Surrogate-model predictions

P6/mmm YSi₂(11-20)/P6₃/mmc Tc(10-10) stack by ML-predicted r2SCAN+rVV10 → work of separation 3.53 J/m2
P6₃/mmc Os(0001)/P2₁/c MoO₂(10-1) stack by ML-predicted r2SCAN+rVV10 → work of separation 2.74 J/m2
Pnma IrSi(011) on Pm-3m BaMoO3(100) by ML-predicted r2SCAN+rVV10 → work of separation 2.13 J/m2
Fd-3m YRh2(100) on Fm-3m HfC(100) by ML-predicted r2SCAN+rVV10 → work of separation 2.67 J/m2
Cmcm Pd₃S(110)/Pnma SrRuO₃(100) stack by ML-predicted r2SCAN+rVV10 → work of separation 1.98 J/m2
Cmcm Hf₃AlN(001)/P6₃/mmc CuS(0001) stack by ML-predicted r2SCAN+rVV10 → work of separation 3.75 J/m2
R-3c LaCuO₃(01-12)/R-3m Sb(0001) stack by ML-predicted r2SCAN+rVV10 → work of separation 1.69 J/m2
Aem2 Ta₃S₂(010)/P-42₁c Pd₄Se(110) stack by ML-predicted r2SCAN+rVV10 → work of separation 1.81 J/m2